P2 Pd1 Si3 (P1), C-on-P substitution
functional: ML-r2SCAN with HSE06 band edges
remark: further charges may be stable
(0/-1) thermodynamic transition level above the valence band edge: 0.0 eV

Mn1 N2 Ta1 (P4/mmm), (110)-oriented surface
functional: ML-RPBE
oxygen adsorption energy calculated with the RPBE functional: -0.8 eV

Au1 Nb2 Sn1 (Ama2), (110)-oriented surface
functional: an ML model of the study of adsorption in HSE06+D4 (starting from r2SCAN's structures)
E_ads of CH3 (HSE06+D4): -0.2 eV

Ni1 Pt5 Sb1 (P4/mmm)
functional: ML-revTPSS
heat of formation: -0.2 eV/atom

Br2 Cu2 Hg2 S1 Se1 (P-1), (120)-oriented surface, from the bulk band edges
functional: ML-r2SCAN+rVV10
valence band maximum below the vacuum level: 5.4 eV

Mn1 Si3 Th1 (P63/mmc), (11-23)-oriented surface
functional: ML-r²SCAN
γ_surf: 1.3 J m-2

Al4 Ti1 Y1 (F-43m)
functional: ML-r²SCAN
bare plasma frequency ω_pl: 2.5 eV

Ge16 Hf15 Y1 (Cm)
functional: ML-r²SCAN
heat of formation: -0.7 eV/atom